# ML estimates for real and hypothetical materials (not simulated directly)

compound; space group; theory; remark; result
Si0.28125Ge0.71875/Si0.4375Ge0.5625 on Si0.5Ge0.5(001); -; ML-HSE06+SOC; this method failed a lab check; conduction-band offset (Si0.4375Ge0.5625 minus Si0.28125Ge0.71875) -0.09 eV
Be2CdSeTe2; Cmc2_1, #36; ML-DFT-HSE06; -; estimated bandgap 2.95 eV